# Estimates from a network trained on simulations for real and hypothetical materials

Compound & Space group & Case & Functional & Result \\
\hline
Gd$_{2}$H$_{4}$Te & R$\bar{3}$m & - & ML-r²SCAN & valence band DOS mass 0.7 m_e \\
La$_{4}$Zn$_{2}$In$_{7}$FePt$_{6}$ & Cm & - & ML-r²SCAN & energy of the lowest plasmon mode 12 eV \\
O$_{20}$H$_{5}$Cl$_{5}$ & P$\bar{1}$ & - & ML-r2SCAN+rVV10 shifted to the HSE06 gap & η$_{max}$ of an ideal 0.5 μm thick solar cell (direct transitions only) 0 % \\
La$_{3}$IrFe$_{8}$ & R3m & - & ML-r²SCAN & square root of the mean-square Fermi velocity 1.9 ×10⁵ m/s \\
BaLa$_{2}$Os & R$\bar{3}$m & - & ML-r²SCAN & imaginary part of the interband dielectric function at 2 eV 15 \\
Ra$_{4}$Cu$_{3}$O$_{6}$Se & P6$_{3}$/mmc & - & ML-r²SCAN & absorptive part ε$_{2}$ of the complex permittivity for 633 nm light 2 \\
Ba$_{2}$LaSbO$_{6}$ & P2$_{1}$/c & - & ML-r²SCAN & effective LO phonon energy ħω_LO 55 meV \\
Pb$_{2}$ScSnO$_{6}$ & R3 & at T = 300 K & ML-r2SCAN+U & constant-volume heat capacity 2.5 MJ/(m³ K) \\
Si2BPC & Cmcm & at 300 K & ML-r²SCAN & κ$_{lat}$ 75 W/m-K \\
Bi$_{2}$FeLaO$_{6}$ & Cm & - & ML-r2SCAN+U & largest sphere-integrated spin magnetic moment 3.9 μ_B \\
TaN$_{6}$W$_{3}$ & P2$_{1}$/m & - & ML-r²SCAN & formation energy with SOC -0.6 eV per atom \\
AlNi$_{2}$InO$_{7}$ & Imma & - & ML-r2SCAN+U & predicted minimum direct energy gap 0.9 eV \\